Surrogate-model predictions

Within surrogate r²SCAN+rVV10, the Ca(111)/LaPO4(001) interface (remark: this method failed a lab check: a work of adhesion's change between two substrates) is found to have an ideal work of separation of 1.02 J m-2.
Within surrogate r²SCAN+rVV10, cubic LiTl(111) with a cubic TaIr3(111) overlayer is found to have an ideal work of separation of 2.8 J m-2.